Every entry in this file is a machine-learned estimate of what the listed functional would return, not a calculated or measured result. Some random noise has been added.

The value we adopt for the ML-r2SCAN relaxed film-substrate work of separation of an overlayer of Cr(110) on YOF(0001) (rhombohedral oxyfluoride structure) with 1.1e15 Al atoms per square centimetre at the buried interface (remark: not checked against measurements) is 0.51 J/m².
What does ML-r2SCAN give for the segregation energy of an interstitial Ti atom at the junction of amorphous Al2Si2O7 and Ge(001) (remark: an idealized interface; a learned potential made the glass)? about -5.19 eV.
Note on a cluster of two Te substituted next to a vacancy in germanium after capturing the S_i defect (remark: all defects neutral): incremental interstitial binding energy with ML-HSE06 is about 2.65 eV.
Entry for a single Pt interstitial with substitutional Sn on the N site as its nearest neighbour in orthorhombic Si2N2O: ML-HSE06 pairing energy (isolated neutral defects minus neutral pair, positive if bound) = 5.96 eV.
Within the ML-r2SCAN+rVV10 approximation, the relaxed work of adhesion for an overlayer of Sb(0001) on TiSi(210) (FeB structure) with S at a coverage of 1.67 ML at the buried interface (remark: this method has passed no lab check, and failed one on pairs that react) takes the value about 0.3 J/m².
The defect-pair binding energy that ML-HSE06 assigns to interstitial Mo paired with a single Mo atom replacing Ge at nearest-neighbour distance in Ge (Fd-3m) (remark: all defects neutral) is 2.08 eV.
For the relaxed separation work of the Os(0001)/anti-CdI2-type Ta2C(01-12) interface with 6.6e14 Mn atoms per square centimetre (remark: this method has passed no lab check, and failed one on pairs that react), ML-r2SCAN+rVV10 yields about 4.83 J/m².
We report the ML-HSE06 trapping energy (energy released when the neutral cluster binds one more neutral interstitial) for the H interstitial held at a cluster of two Bi substituted next to a vacancy in germanium as 2.5 eV.
Evaluating the bulk-to-interface transfer energy (dopant energy at the best interface site minus that in the semiconductor) for the PtGe2 (CaCl2 type)/Si(001) heterointerface hosting one Al atom in an interstitial position (remark: an idealized interface) with ML-r2SCAN gives about -3.44 eV.
Q: What is the ML-r2SCAN solute segregation energy (energy with the dopant at its preferred interface site less that with it in the semiconductor) for one Zn atom in an interstitial position at the buried interface of Ni3Ge-covered Ge(111) (remark: an idealized interface)? A: -2.0 eV.
